## interface between crystalline W3AlC4 and a-HfO2, with 2 O/nm² at the interface
ML-r²SCAN results
remark: a learned potential made the glass; this method failed a lab check
effective work function: 4.7 eV

## interface between crystalline TiVN2 and a-HfO2
ML-r²SCAN results
remark: a learned potential made the glass; this method failed a lab check
effective work function: 3.9 eV

## interface between WNi and a-HfO2
ML-r²SCAN results
remark: a learned potential made the glass; this method failed a lab check
effective work function: 4.1 eV

## interface between Mo3Ru and a-SiO2
ML-r²SCAN results
remark: a learned potential made the glass; this method failed a lab check
effective work function: 4.1 eV

## Y3Ti on amorphous HfSiO4 with 7 O/nm² between them
ML-r²SCAN results
remark: a learned potential made the glass; this method failed a lab check
effective work function: 3.7 eV

## interface between largely disordered strontium and a-Al2O3, with 2 O/nm² at the interface
ML-r²SCAN results
remark: a learned potential made the glass; this method failed a lab check
effective work function: 3.1 eV

## crystalline CaIr on amorphous ZrO2 with 7 O/nm² between them
ML-r²SCAN results
remark: a learned potential made the glass; this method failed a lab check
effective work function: 3.9 eV

## interface between PtSi3 and a-ZrO2
ML-r²SCAN results
remark: a learned potential made the glass; this method failed a lab check
effective work function: 3.9 eV